## nickel(001)/aluminum nitride (10−10) (wurtzite structure) interface
ML-r2SCAN+rVV10 with HSE06 band edges results
Schottky barrier to the conduction band: 3.22 eV

## monoclinic Cu2ZnIn2Se5 (Cm), neutral Va_{Se}, Se-rich
ML-r2SCAN+rVV10 results
E_form: 2.18 eV

## tetragonal Y5Au2Sb (I4/mcm), (110) face
ML-DFT (r2SCAN) results
specific surface energy: 1.06 J/m^2

## GaAs0.25Sb0.75/ZnTe on GaSb(001)
ML-HSE06+SOC results
remark: this method failed a lab check
valence band lineup (GaAs0.25Sb0.75 measured from ZnTe): 0.68 eV

## YIr–α-Ga2O3(0001) interface
ML-r2SCAN with HSE06 band edges results
remark: this method failed a lab check
Schottky barrier to the conduction band: 0.27 eV

## monoclinic Ta3MoW (C2/m)
ML-DFT (r2SCAN) results
Drude plasma energy ħΩ_p: 6.03 eV

## pentaniobium trisilicide–zinc telluride (001) interface
ML-DFT (r2SCAN) results
interfacial energy γ: 1.28 J/m^2

## V3Cd2Co2PO14 (P21)
ML-hybrid DFT (HSE06) results
predicted E_gap: 3.54 eV